Surrogate-model predictions for real and hypothetical materials.

ML-HSE06 run on Ba2InO3F (space group P4/nmm) finished: index of refraction = 1.85
ML-PBEsol+U, on the structure from r2SCAN+rVV10, of the electrons alone, at long wavelengths run on Cs3MnSnBi5S12 (space group Fddd) finished: index of refraction = 2.79
ML-HSE06 run on BaPdTeO6 (space group P312) finished: index of refraction = 2.03
ML-HSE06 run on In3PS3 (space group Pmn21) finished: index of refraction = 2.44
ML-HSE06 run on cubic Ca3AsN finished: index of refraction = 2.71
ML-r2SCAN and r2SCAN+rVV10 run on thallium yttrium thorium telluride TlYThTe4 (space group P2/m) finished: index of refraction = 2.81
ML-HSE06 run on neodymium lithium selenide NdLiSe2 (space group Pmn21) finished: index of refraction = 2.46
ML-r2SCANh, of the electrons alone, at long wavelengths run on InB2As3 (space group P3m1) finished: index of refraction = 3.32